Surrogate-model predictions

La (111) (Fm-3m) on top of TaN (100) (Fm-3m) was studied in estimated r2SCAN+rVV10, where its W_sep equals 2.46 J m-2.

Within estimated r2SCAN+rVV10, P4/mmm TiAl(110) on Cmcm YGe(111) is found to have a W_sep of 2.21 J m-2.

Within estimated r2SCAN+rVV10, Pt2Si (112) (I4/mmm) on top of AuSn (10-11) (P6_3/mmc) is found to have a W_sep of 2.04 J m-2.

Within estimated r2SCAN+rVV10, CuPd(110) on Al2O3(0001) (corundum structure) (remark: this method failed a lab check: a work of adhesion's change between two substrates) is found to have a W_sep of 1.39 J m-2.